Formula; Space group; Functional; Predicted E_gap [eV]
strontium magnesium fluoride; C2/c; ML-GW (G₀W₀@r2SCAN); 11.16
AgAl₂CrS₄; Pm; ML-HSE06; 0.81
Ge₃La₃Mn₂Se₂Te₅; P4/nmm; ML-HSE06 with spin-orbit coupling; 0.05
C20H24Hf6NiO4; P-1; ML-HSE06; 2.56
ordered GeSe₁.₅S₀.₅; P4₂/nmc; ML-HSE06; 1.35
K₂Na₂Se₄Th; C2/m; ML-HSE06; 3.03
Hf₂K₂Pd₃Sn₂Te₁₃Tl₂; P4/mbm; ML-HSE06; 0.94
K₃Sb₂ScSe₆; P1̄; ML-HSE06; 2.15
ordered Hg₀.₄Zn₀.₆O; Cmc2₁; ML-HSE06; 0.91
BaK₂Li₂Zn₂; R3̄m; ML-HSE06+D3; 0.00
AtClGe; R3̄m; ML-HSE06+D3; 2.23
LiCo4CrO8; P21/c; ML-HSE06; 3.25
niobium tin carbide; P3̄m1; ML-HSE06; 0.00
Sr4VFe2SbO12; P3m1; ML-HSE06; 2.96
Ag₄Cu₈Mn₃Se₁₂; Pm3̄m; ML-HSE06; 0.00
Am₃BiO₃; C2/m; ML-HSE06; 0.00